Values estimated by a neural network for known or invented materials:

LaGa0.75Lu0.25O3/KTa0.25Nb0.75O3 interface, coherently strained to (001)-oriented K0.5Ag0.5TaO3 by an ML model of a dielectric-dependent hybrid + spin-orbit coupling (remark: this method failed a lab check) => hole barrier from the first layer into the second 0.11 eV
Ta3Sn2 in C2/c, no. 15 by ML-r2SCAN meta-GGA => plasma frequency 2.62 eV